Machine-learning estimates, not calculations

{"formula": "monoclinic HfO2", "case": "Cr_i^0", "xc": "ML-r2SCAN", "rate-limiting migration barrier [eV]": 2.58}
{"formula": "BeO", "sg": "P63mc", "case": "Nb_Be–V_Be pair, q = +1, wurtzite", "xc": "ML-r2SCAN", "migration barrier [eV]": 2.72}